# A fitted model's guesses for known or invented materials (not calculations)

Ca2Si2AsP3 (C2), P vacancy / ML-DD-RSH-CAM (remark: further charges may be stable) / E(+/0) - E<sub>VBM</sub>: 1.10 eV
TiNiSn3 (Pbcm) / ML-r²SCAN / formation energy: -0.20 eV per atom
interface of AlP with Al<sub>0.6875</sub>Ga<sub>0.3125</sub>As<sub>0.875</sub>P<sub>0.125</sub> on a (001) GaAs substrate / ML-HSE06 + SOC (remark: this method failed a lab check) / valence band discontinuity ΔE<sub>v</sub> (positive if higher in AlP): -0.49 eV
NaTi2MnSnO7 (P21/c) / ML-HSE06 / estimated band gap: 2.04 eV
Na<sub>4</sub>BaPd<sub>3</sub>F<sub>12</sub> (No. 204) / ML-r²SCAN / hole effective mass: 25.4 m₀
interface of β-Al<sub>1.5</sub>In<sub>0.25</sub>Ga<sub>0.25</sub>O<sub>3</sub> with β-(Al<sub>x</sub>Ga<sub>1−x</sub>)<sub>2</sub>O<sub>3</sub> (x = 0.625) on a (001) β-Ga<sub>2</sub>O<sub>3</sub> substrate / an ML model of a dielectric-dependent hybrid + SOC (remark: this method failed a lab check) / valence band discontinuity ΔE<sub>v</sub> (positive if higher in β-Al<sub>1.5</sub>In<sub>0.25</sub>Ga<sub>0.25</sub>O<sub>3</sub>): -0.09 eV
Nb<sub>8</sub>P<sub>16</sub>Zr<sub>76</sub> amorphous alloy / ML-r²SCAN (remark: a learned potential made the glass; the modulus is about 15% above a fully relaxed glass's) / Young's modulus (Y): 97 GPa
Hf<sub>2</sub>ScPdO<sub>2</sub> (No. 190) / ML-r²SCAN / formation energy: -2.21 eV per atom
Zr<sub>4</sub>AlGe(112) slab (No. 124) / ML-RPBE / RPBE ΔE<sub>ads</sub>(*C): 0.77 eV
a-Ca<sub>0.69</sub>Mg<sub>0.31</sub>O / ML-r²SCAN (remark: a learned potential made the glass) / dielectric constant κ (static): 12.9
Ca6FeTc3O14 (P4mm) / ML-HSE06 / estimated band gap: 1.24 eV
bilayer Pd2NbTe2 / ML-r²SCAN+rVV10 (remark: this method failed a lab check) / W<sub>sep</sub>: 0.394 J/m²
a-SiO<sub>2</sub>-P<sub>2</sub>O<sub>5</sub>-La<sub>2</sub>O<sub>3</sub> (21.5 mol% P<sub>2</sub>O<sub>5</sub> and 5.1 mol% La<sub>2</sub>O<sub>3</sub>, balance SiO<sub>2</sub>) / ML-r²SCAN with HSE06's shift (remark: a learned potential made the glass; this method failed a lab check) / estimated Tauc gap: 6.90 eV
Th<sub>5</sub>RuSb<sub>3</sub>(10-10) slab (No. 193) / ML-r²SCAN+rVV10 / surface energy σ: 1.04 J/m²
film of Pb(001) on Hf-terminated orthorhombic perovskite-type SrHfO<sub>3</sub>(010) / ML-r²SCAN+rVV10 with HSE06 band edges / n-type barrier height: 2.48 eV
TaSe<sub>2</sub>/single-layer PtTe<sub>2</sub> / ML-r²SCAN+rVV10 / unrelaxed interfacial cleavage energy: 0.34 J/m²